Yes — the room-temperature ML-estimated shear modulus μ of Mo2ScSi is 85 GPa.
Yes — the room-temperature ML-estimated shear modulus μ of Mn0.976Fe0.011Ca0.003Ti0.001CO3 is 49.2 GPa.